Surrogate-model predictions

| Formula | Method | Remark | Result |
|---|---|---|---|
| cubic Y₂C₃(100) grown on tetragonal InGaP₂(001) [zincblende (100)] | surrogate r²SCAN+rVV10 | this method failed a lab check: work of separation | separation work 2.23 J/m2 |
| tetragonal CuAlTe₂(001) grown on rhombohedral RbNdO₂(0001) | surrogate r²SCAN+rVV10 | - | separation work 0.48 J/m2 |
| orthorhombic FeAs₂(101) grown on orthorhombic PbZrO₃(001) | surrogate r²SCAN+rVV10 | - | separation work 1.12 J/m2 |
| Pm-3m Ni3Ge(111) on I4/mcm Ta2Ni(110) | surrogate r²SCAN+rVV10 | - | separation work 5.3 J/m2 |
| tetragonal CaO₂(001) grown on cubic RbGeI₃(110) | surrogate r²SCAN+rVV10 | - | separation work 0.19 J/m2 |
| cubic NiSi₂(110) grown on hexagonal C(0001) | surrogate r²SCAN+rVV10 | - | separation work 0.35 J/m2 |
| orthorhombic Y₄C₅(100) grown on cubic Ir(100) | surrogate r²SCAN+rVV10 | - | separation work 3.21 J/m2 |
| tetragonal ZrH₂(112) grown on tetragonal BaTiO₃(110) | surrogate r²SCAN+rVV10 | this method failed a lab check: work of separation | separation work 1.92 J/m2 |
| Pnma BaH2(001) on I4/mmm Ba2ZnN2(101) | surrogate r²SCAN+rVV10 | - | separation work 1.19 J/m2 |
| TiSi₂(021) [Cmcm] grown on orthorhombic Pt₂Ge₃(100) | surrogate r²SCAN+rVV10 | - | separation work 2.82 J/m2 |
| Pnma ZrGe(001) on P42/nmc HfO2(100) | surrogate r²SCAN+rVV10 | this method failed a lab check: work of separation | separation work 1.56 J/m2 |
| cubic Ag(100) grown on cubic InP(100) | surrogate r²SCAN+rVV10 | this method failed a lab check: work of separation | separation work 1.75 J/m2 |
| Pm-3m VRh3(111) on Im-3m Fe(111) | surrogate r²SCAN+rVV10 | - | separation work 4.29 J/m2 |
| tetragonal RuO₂(100) grown on cubic PdAs₂(110) | surrogate r²SCAN+rVV10 | - | separation work 1.85 J/m2 |
| monoclinic NbSb₂(201̄) grown on rhombohedral InSe(0001) | surrogate r²SCAN+rVV10 | this method failed a lab check: work of separation | separation work 0.26 J/m2 |
| rhombohedral LiPb(101̄1) grown on cubic HoMg(100) | surrogate r²SCAN+rVV10 | - | separation work 1.97 J/m2 |
| cubic RhSi(110) grown on cubic RbBr(100) | surrogate r²SCAN+rVV10 | this method failed a lab check: work of separation | separation work 0.31 J/m2 |
| hexagonal TaB₂(101̄1) grown on cubic BeSe(110) | surrogate r²SCAN+rVV10 | this method failed a lab check: work of separation | separation work 0.72 J/m2 |
| hexagonal Ho(0001) grown on cubic LaTe(100) | surrogate r²SCAN+rVV10 | - | separation work 1.4 J/m2 |
| hexagonal Be(0001) grown on tetragonal FePt(101) | surrogate r²SCAN+rVV10 | - | separation work 4.18 J/m2 |
| cubic AlSb(111)A grown on cubic CdSe(111)A | surrogate r²SCAN+rVV10 | - | separation work 0.99 J/m2 |
| cubic VH₂(111) grown on cubic CeO₂(111) | surrogate r²SCAN+rVV10 | this method failed a lab check: work of separation | separation work 1.13 J/m2 |
| Sc(0001) on MoN(10−11) (δ-MoN structure) | surrogate r²SCAN+rVV10 | this method has passed no lab check, and failed one on pairs that react | ideal work of separation (W_sep) 4.11 J/m2 |
| Ag(111)/NiGe(210) | surrogate r²SCAN+rVV10 | this method has passed no lab check, and failed one on pairs that react | ideal work of separation (W_sep) 1.88 J/m2 |